Surrogate-model predictions

## HfZrO4 [Pc], nearest-neighbor pair of a Mn interstitial and Al in place of one Hf atom, an ordered alloy
ML-HSE06 results
remark: shallow levels aren't counted
E(+4/+3) − E_VBM: 0.91 eV

## cubic diamond (C), Ni_i interstitial beside B on the C site
ML-HSE06 results
remark: shallow levels aren't counted
+1/0 charge-state transition energy above the VBM: 0.24 eV